According to ML-r2SCAN+rVV10 with HSE06 band edges, S on Cl's site in Cs2KEuCl6 (Fm-3m) (in the growth that favours it most) (remark: further charges may be stable) has a formation energy with Fermi level in mid gap of 1.59 eV.

At the ML-r2SCAN level, the (001) surface of tetragonal Ag4ZrMg3 (P4/mmm, #123) shows a surface energy of 1.09 J/m2.

At the ML-HSE06 + SOC level, the junction between Zn0.125Cd0.875S0.5Te0.5 and Al0.25Ga0.75Sb, pseudomorphic on InAs(001) (remark: this method failed a lab check) shows an electron barrier from the first layer into the second of 0.59 eV.

At the ML-r2SCAN level, orthorhombic KAsH2 (Pmmn, #59) shows a predicted band gap of 2.07 eV.